Estimates for ideal, clean interfaces

Q: What does ML-r2SCAN+rVV10 give for Ni₃Se₂ (011̄2)/SrNbO₃ (100)?
A: The work of interfacial separation is 2.05 J m⁻².

Q: What does ML-r2SCAN+rVV10 give for I4/mcm Ta5Si3(101) on Cmcm Hf3AlN(001)?
A: The work of interfacial separation is 4.25 J m⁻².

Q: What does ML-r2SCAN+rVV10 give for Ti₃AlN (100)/Bi₂GeO₅ (100) (remark: this method failed a lab check: work of separation)?
A: The work of interfacial separation is 3.33 J m⁻².

Task: estimate the ML-r2SCAN+rVV10 result for TmTl (100)/Au (111).
Answer: work of interfacial separation 3.25 J m⁻²

Task: estimate the ML-r2SCAN+rVV10 result for KI (110)/LaLuO₃ (100).
Answer: work of interfacial separation 0.46 J m⁻²

Task: estimate the ML-r2SCAN+rVV10 result for the Pb (001)/NaF (110) (rock salt structure) interface (remark: this method failed a lab check: a work of adhesion's change between two substrates).
Answer: work of separation (WoS) 0.31 J m⁻²

Q: What does ML-r2SCAN+rVV10 give for YRh₂ (100)/TiO₂ (112) [I4₁/amd] (remark: this method failed a lab check: work of separation)?
A: The work of interfacial separation is 2.25 J m⁻².

Q: What does ML-r2SCAN+rVV10 give for LaCu₂ (0001)/Lu (0001)?
A: The work of interfacial separation is 3.2 J m⁻².

Task: estimate the ML-r2SCAN+rVV10 result for Fd-3m LiGa(110) on F-43m TbNiSb(100) (remark: this method failed a lab check: work of separation).
Answer: work of interfacial separation 1.65 J m⁻²

Q: What does ML-r2SCAN+rVV10 give for Na (100)/RbYS₂ (0001) (remark: this method failed a lab check: work of separation)?
A: The work of interfacial separation is 0.49 J m⁻².

Task: estimate the ML-r2SCAN+rVV10 result for Pmmn RuB2(100) on Pm-3m NiAl(110).
Answer: work of interfacial separation 3.67 J m⁻²

Task: estimate the ML-r2SCAN+rVV10 result for VIr₃ (110)/monoclinic Al₂O₃ (100) (remark: this method failed a lab check: work of separation).
Answer: work of interfacial separation 1.3 J m⁻²

Task: estimate the ML-r2SCAN+rVV10 result for NdCd (100)/Zr₃AlN (021).
Answer: work of interfacial separation 2.67 J m⁻²

Q: What does ML-r2SCAN+rVV10 give for PrPt₂ (110)/VH₂ (111)?
A: The work of interfacial separation is 2.39 J m⁻².

Task: estimate the ML-r2SCAN+rVV10 result for NiSb₂ (010)/Cu₂SnS₃ (010) (remark: this method failed a lab check: work of separation).
Answer: work of interfacial separation 1.21 J m⁻²

Q: What does ML-r2SCAN+rVV10 give for MoC (112̄0)/TaTe₂ (201̄)?
A: The work of interfacial separation is 1.17 J m⁻².

Q: What does ML-r2SCAN+rVV10 give for CoGa₃ (001)/Cu (111)?
A: The work of interfacial separation is 2.85 J m⁻².

Q: What does ML-r2SCAN+rVV10 give for TlBr (110)/ScAlN₂ (110) [wurtzite (10-10)]?
A: The work of interfacial separation is 1.07 J m⁻².

Q: What does ML-r2SCAN+rVV10 give for Ar (110)/CrSi₂ (101̄0)?
A: The work of interfacial separation is 0.19 J m⁻².

Task: estimate the ML-r2SCAN+rVV10 result for cubic CuI (110)/BaSnO₃ (100).
Answer: work of interfacial separation 0.7 J m⁻²

Q: What does ML-r2SCAN+rVV10 give for P63/mmc Ti2GaC(0001) on I4/mcm V5Si3(101)?
A: The work of interfacial separation is 4.34 J m⁻².

Task: estimate the ML-r2SCAN+rVV10 result for Hf₃AlN (001)/SrSn (010).
Answer: work of interfacial separation 1.31 J m⁻²

Q: What does ML-r2SCAN+rVV10 give for the Cd (0001)/HfC (110) (rock salt structure) interface (remark: this method has passed no lab check, and failed one on pairs that react)?
A: The work of separation (WoS) is 2.51 J m⁻².

Q: What does ML-r2SCAN+rVV10 give for Imm2 Cu2GeTe3(010) on Cmce LaOS(201) (remark: this method failed a lab check: work of separation)?
A: The work of interfacial separation is 0.49 J m⁻².

Q: What does ML-r2SCAN+rVV10 give for DyNiSb (100)/AgBr (100)?
A: The work of interfacial separation is 1.29 J m⁻².

Q: What does ML-r2SCAN+rVV10 give for the Ce (111)/CaTiO₃ (001) (orthorhombic perovskite structure) interface (remark: this method failed a lab check: a work of adhesion's change between two substrates)?
A: The work of separation (WoS) is 1.79 J m⁻².

Task: estimate the ML-r2SCAN+rVV10 result for NbSi₂ (101̄1)/CaGe₂O₅ (010) (remark: this method failed a lab check: work of separation).
Answer: work of interfacial separation 0.98 J m⁻²

Task: estimate the ML-r2SCAN+rVV10 result for BaSe (100)/rhombohedral GeTe (112̄0).
Answer: work of interfacial separation 0.42 J m⁻²

Q: What does ML-r2SCAN+rVV10 give for P63/mmc Zn(0001) on P42/ncm AuBr(001) (remark: this method failed a lab check: work of separation)?
A: The work of interfacial separation is 0.33 J m⁻².

Task: estimate the ML-r2SCAN+rVV10 result for fcc Co (111)/TaSb₂ (101̄).
Answer: work of interfacial separation 2.01 J m⁻²

Q: What does ML-r2SCAN+rVV10 give for ZnP₂ (001)/ScTaO₄ (010)?
A: The work of interfacial separation is 1.03 J m⁻².

Q: What does ML-r2SCAN+rVV10 give for P-3m1 La2O3(0001) on Fm-3m PbTe(100)?
A: The work of interfacial separation is 0.51 J m⁻².